A fitted model's guesses for real and hypothetical materials

With ML-r2SCAN+rVV10 shifted to the HSE06 gap, we obtain for C4H4ZnP10 (Pbcn) a long-wavelength birefringence of 0.23.
With ML-r2SCAN shifted to the HSE06 gap + spin-orbit coupling, we obtain for KPbScBr6 (P-31c) a long-wavelength birefringence of 0.07.
Calculations on Ca3GdTl3TeF16 (P-1) with ML-r2SCAN shifted to the HSE06 gap + spin-orbit coupling yield a long-wavelength birefringence of 0.03.
Calculations on C8H16Cl2PtGe2N8 (#2) with ML-r2SCAN+rVV10 shifted to the HSE06 gap yield a long-wavelength birefringence of 0.14.